Estimated by a model fitted to DFT

compound; method; remark; work of separation [J/m²]
TaN(11-20) (P-62m)/NbRh3(111) interface; ML-predicted r2SCAN+rVV10; -; 3.1
Mg(0001)/InTaO4(−111) (wolframite type); ML-predicted r2SCAN+rVV10; this method failed a lab check: a work of adhesion's change between two substrates; 1.7
P63/mmc Ti2AlN(10-10) on P63/mmc MoSe2(0001); ML-predicted r2SCAN+rVV10; this method failed a lab check: work of separation; 0.7
Au(111) on KBr(001) (rock salt structure); ML-predicted r2SCAN+rVV10; this method failed a lab check: a work of adhesion's change between two substrates; 0.5
VB(010)/rhombohedral BaTiO3(11-20) interface; ML-predicted r2SCAN+rVV10; this method failed a lab check: work of separation; 1.8
YB2(10-11)/PtGe2(110) interface; ML-predicted r2SCAN+rVV10; -; 2.4
Th(111)/Pt(111) interface; ML-predicted r2SCAN+rVV10; -; 5.3
HoRh(100)/InBi(001) interface; ML-predicted r2SCAN+rVV10; -; 2.4
Cmcm YGe3(001) on C2/m Nb6C5(11-1); ML-predicted r2SCAN+rVV10; -; 2.7
NdB6(111)/TiAl(001) interface; ML-predicted r2SCAN+rVV10; -; 3.4
Ir2P(100)/tetragonal YSi2(103) interface; ML-predicted r2SCAN+rVV10; -; 5.5
Ba(110)/ZnGa2O4(001) (spinel type); ML-predicted r2SCAN+rVV10; this method failed a lab check: a work of adhesion's change between two substrates; 1.7